# Neural-network predictions for possibly hypothetical materials (not simulated directly)

Compound; Symmetry; System; Theory; Remark; Result
B1 NaI (100)/hexagonal CdS (11-20); -; -; ML-r2SCAN+rVV10; this method failed a lab check; work of separation 0.33 J/m²
VSe2 contact to ML SnO; -; -; ML-r2SCAN+rVV10 with HSE06 band edges; this method failed a lab check; n-SBH 2.77 eV
monoclinic InGa2Sb3; Cc, #9; carbon substituting for antimony; ML-hybrid DFT (HSE06); further charges may be stable; trap level Et − Ev (0/-) 0.02 eV
orthorhombic V4BiTe5; Immm, #71; -; ML-r2SCAN+rVV10; -; formation enthalpy -0.44 eV per atom
Cu with As in solid solution (800 K); -; -; ML-DFT (r2SCAN); -; grain boundary segregation free energy -0.58 eV
amorphous Ba72Ni15Al13 oxide; -; -; ML-r2SCAN+rVV10; a learned potential made the glass; Young's modulus of elasticity 44.4 GPa
interface between a-Y0.6La0.4O1.5 and SiGe; -; -; ML-r2SCAN with hybrid band edges; "a learned potential made the glass; this method failed a lab check"; conduction-band offset ΔEc (barrier for electrons) 2.07 eV
bilayer WSSe; -; -; ML-r2SCAN+rVV10; this method failed a lab check; work of separation 0.353 J/m²
bilayer CuC3NH4I; -; -; ML-r2SCAN+rVV10; this method failed a lab check; work of separation 0.224 J/m²
cubic Na2Se (111)/rhombohedral Al2O3 (0001); -; -; ML-r2SCAN+rVV10 with HSE06 band edges; -; valence band offset Ev(Na2Se) − Ev(Al2O3) 1.50 eV
R-3 MgPdF6(0001) on Fm-3m Rb2Te(111); -; -; ML-r2SCAN+rVV10; this method failed a lab check; work of separation 1.40 J/m²
monoclinic Zn3Ir; C2/m, #12; -; ML-DFT (r2SCAN); -; formation enthalpy -0.21 eV per atom
amorphous La2O3-TiO2-Nb2O5 (26.1 mol% TiO2 and 3.5 mol% Nb2O5, balance La2O3); -; -; ML-r2SCAN+rVV10; a learned potential made the glass; density ρ 5.94 g cm⁻³
triclinic MnNiO(WO4); P-1, #2; -; ML-DFT (r2SCAN); -; effective mass of a hole (m*h) 8.5 m_e
amorphous Ge49Si14Se37; -; -; ML-r2SCAN+rVV10; a learned potential made the glass; Young's modulus of elasticity 46.1 GPa
Cs6AlSnBr6Cl4; P-1; -; ML-r2SCAN+rVV10; -; CBM effective mass 3.3 m_e
amorphous Zr38Si38Sr24 oxide; -; -; ML-r2SCAN+rVV10; a learned potential made the glass; Young's modulus of elasticity 82 GPa
B1 MgO (100)/α-B6O (0001); -; -; ML-r2SCAN+rVV10 with HSE06 band edges; -; valence band offset Ev(MgO) − Ev(B6O) -0.11 eV
interface between a-LuNdO3 and GaN; -; -; ML-r2SCAN with hybrid band edges; "a learned potential made the glass; this method failed a lab check; 4f levels left out"; conduction-band offset ΔEc (barrier for electrons) 1.40 eV
monoclinic HfVSi2O7; P2_1, #4; -; ML-r2SCAN+U; -; formation enthalpy -3.15 eV per atom
crystalline Ni3Pt electrode on a-ZrO2, with 2 O/nm² at the interface; -; -; ML-DFT (r2SCAN); "a learned potential made the glass; this method failed a lab check"; effective work function of the metal on the dielectric 5.01 eV
CdTe; P6422; In on Cd's site; ML-hybrid DFT (HSE06); further charges may be stable; trap level Et − Ev (+/0) 0.92 eV
orthorhombic LiCa3C20; Pmmm, #47; -; ML-DFT (r2SCAN); -; predicted bandgap energy 0.00 eV
rhombohedral B6As (10-11)/SnSe (100) (Pnma); -; -; ML-r2SCAN+rVV10; this method failed a lab check; work of separation 1.22 J/m²